ML-r2SCAN with HSE06 band edges predicts that an ErPt3 contact on Si(111) (remark: this method failed a lab check; 4f levels left out) has an electron barrier of 0.66 eV.
ML-r2SCAN with HSE06 band edges predicts that a NbZn3 contact on N-terminated diamond(110) (remark: this method failed a lab check) has an electron barrier of 2.55 eV.
ML-r2SCAN with HSE06 band edges predicts that a TaS2 contact on AlGaSb2(110) (remark: this method failed a lab check) has an electron barrier of 0.50 eV.
ML-r2SCAN with HSE06 band edges predicts that ErAu2 on N-terminated diamond(001) (remark: this method failed a lab check; 4f levels left out) has an electron barrier of 3.43 eV.
ML-r2SCAN with HSE06 band edges gives a WRh3 contact on InAlP2(001) (remark: this method failed a lab check) an electron barrier of 1.14 eV.
ML-r2SCAN with HSE06 band edges gives a Re contact on 4H-SiC(000-1) (remark: this method failed a lab check) an electron barrier of 1.20 eV.
ML-r2SCAN with HSE06 band edges predicts that a CuAl contact on AlGaAs2(001) (remark: this method failed a lab check) has an electron barrier of 0.88 eV.
ML-r2SCAN with HSE06 band edges predicts that an InBi contact on 6H-SiC(0001) (remark: this method failed a lab check) has an electron barrier of 1.02 eV.
ML-r2SCAN with HSE06 band edges predicts that a TiRh3 contact on 4H-SiC(0001) (remark: this method failed a lab check) has an electron barrier of 1.55 eV.
ML-r2SCAN with HSE06 band edges predicts that a V2C contact on GaSb(110) (remark: this method failed a lab check) has an electron barrier of 0.26 eV.
ML-r2SCAN with HSE06 band edges predicts that a Pd3B contact on GaN(000-1) (remark: this method failed a lab check) has an electron barrier of 0.77 eV.
ML-r2SCAN with HSE06 band edges predicts that a TiGa3 contact on InGaAs2(110) (remark: this method failed a lab check) has an electron barrier of -0.10 eV.
ML-r2SCAN with HSE06 band edges gives a Zr3Ga2 contact on Si(100) (remark: this method failed a lab check) an electron barrier of 0.22 eV.
ML-r2SCAN with HSE06 band edges gives a HfGa3 contact on 3C-SiC(100) (remark: this method failed a lab check) an electron barrier of 0.45 eV.
ML-r2SCAN with HSE06 band edges predicts that TiCu2Al on β-Ga2O3(-201) (remark: this method failed a lab check) has an electron barrier of -0.22 eV.
ML-r2SCAN with HSE06 band edges gives a ZrTe3 contact on AlN(0001) (remark: this method failed a lab check) an electron barrier of 1.94 eV.
ML-r2SCAN with HSE06 band edges predicts that IrSi on c-BN(001) (remark: this method failed a lab check) has an electron barrier of 3.28 eV.
ML-r2SCAN with HSE06 band edges gives ScAg4 on GaAs(001) (remark: this method failed a lab check) an electron barrier of 0.34 eV.
ML-r2SCAN with HSE06 band edges gives V3Pt on CdS(000-1) (remark: this method failed a lab check) an electron barrier of 0.49 eV.
ML-r2SCAN with HSE06 band edges gives Zr2Pd on Si(110), with segregated P (remark: this method failed a lab check) an electron barrier of 0.35 eV.
ML-r2SCAN with HSE06 band edges gives a ZrW2 contact on GaSb(100) (remark: this method failed a lab check) an electron barrier of 0.35 eV.
ML-r2SCAN with HSE06 band edges gives a Ti2Ga3 contact on AlN(000-1) (remark: this method failed a lab check) an electron barrier of 2.36 eV.
ML-r2SCAN with HSE06 band edges gives Ti3Ga on Ge(110) (remark: this method failed a lab check) an electron barrier of 0.48 eV.
ML-r2SCAN with HSE06 band edges gives a Mo2B contact on ZnTe(001) (remark: this method failed a lab check) an electron barrier of 1.45 eV.